Properties predicted by machine learning (not simulated directly):

Hg2PoS (space group Cmmm), (110) surface by ML-r2SCAN+rVV10 → electron work function 4.85 eV
orthorhombic Zr7MnZn29Co4Ru7 (space group Pmm2), (132) surface by ML-r2SCAN → electron work function 4.27 eV
orthorhombic CsRbSnBi (space group Pbcm), (100) surface by ML-r2SCAN+rVV10 → electron work function 1.57 eV
tetragonal Sc3Fe3Ni10H4 (space group I-4m2), (101) surface by ML-r2SCAN → electron work function 4.08 eV